Surrogate-model predictions

## Sr2Ru3O10(100) (C2/m)/In(110) (I4/mmm) junction
ML-predicted r²SCAN+rVV10 results
interfacial work of separation: 1.61 J/m^2

## Pt(100) (Fm-3m)/AcOBr(001) (P4/nmm) junction
ML-predicted r²SCAN+rVV10 results
remark: this method failed a lab check: work of separation
interfacial work of separation: 0.71 J/m^2

## TaC(100) (Fm-3m)/ZnSnSb2(100) (I-42d) junction
ML-predicted r²SCAN+rVV10 results
remark: this method failed a lab check: work of separation
interfacial work of separation: 0.67 J/m^2

## Cmcm VB(010) on I4/mcm Cr5B3(112)
ML-predicted r²SCAN+rVV10 results
interfacial work of separation: 5.28 J/m^2